Machine-learning estimates, not calculations

estimated r2SCAN+rVV10 gives LaAlO3(10-14) [R-3c]/BP(110) [F-43m] an interface separation energy of 1.98 J m⁻².
estimated r2SCAN+rVV10 gives La2BiO2(103) [I4/mmm]/TlBiTe2(0001) [R-3m] (remark: this method failed a lab check: work of separation) an interface separation energy of 0.41 J m⁻².
estimated r2SCAN+rVV10 predicts that SrRuO3(010) [Pnma]/FePt(100) [P4/mmm] has an interface separation energy of 3.98 J m⁻².
estimated r2SCAN+rVV10 gives Pmn21 TaIrTe4(001) on P-6m2 ZrTe(11-20) an interface separation energy of 0.9 J m⁻².
estimated r2SCAN+rVV10 gives WS2(0001) [P6_3/mmc]/NdAlO3(10-11) [R-3c] an interface separation energy of 0.39 J m⁻².
estimated r2SCAN+rVV10 gives Be(0001) on V-ended V3Si(111) (A15 structure) (remark: this method has passed no lab check, and failed one on pairs that react) a work of interfacial separation per unit area of 3.87 J m⁻².
estimated r2SCAN+rVV10 gives V(110) [Im-3m]/La2BiO2(103) [I4/mmm] an interface separation energy of 2.3 J m⁻².
estimated r2SCAN+rVV10 predicts that HfC(100) [Fm-3m]/BaI2(100) [Pnma] (remark: this method failed a lab check: work of separation) has an interface separation energy of 0.31 J m⁻².